1. film of In(101) on B-terminated aluminium diboride-type TiB₂(0001): ML-r2SCAN+rVV10 (remark: this method failed a lab check) work of separation (WoS) 2.42 J m-2
2. glassy Al₀.₄₅La₀.₃₈Te₀.₁₇O₁.₅₈₅: ML-r²SCAN (remark: a learned potential made the glass) energy of formation per atom -3.02 eV/atom